Estimated by a model fitted to DFT

formula & method & remark & interfacial work of separation [J/m²] \\
\hline
B1 NdTe(100) on a body-centered cubic Ta(110) substrate & ML-estimated r²SCAN+rVV10 & - & 2.14 \\
TiSi₂(111) (Fddd) on a face-centered cubic Al(100) substrate & ML-estimated r²SCAN+rVV10 & - & 1.91 \\
Fm-3m ZrN(100) on Pnnm CuSe2(101) & ML-estimated r²SCAN+rVV10 & - & 2.17 \\
delafossite PtCoO₂(011̄2) on an antiferroelectric PbZrO₃(100) substrate & ML-estimated r²SCAN+rVV10 & this method failed a lab check: work of separation & 0.84 \\
Pm-3m LaPd3(100) on Fm-3m PbSe(100) & ML-estimated r²SCAN+rVV10 & this method failed a lab check: work of separation & 1.71 \\
Fddd TiGe2(111) on I4/mcm Co2B(101) & ML-estimated r²SCAN+rVV10 & - & 3.51 \\
I4/mmm Y2BiO2(103) on Cmcm CrB(010) & ML-estimated r²SCAN+rVV10 & - & 2.4 \\
pyrite-type PtAs₂(100) on a kesterite-type Cu₂ZnGeTe₄(001) substrate & ML-estimated r²SCAN+rVV10 & - & 1.16 \\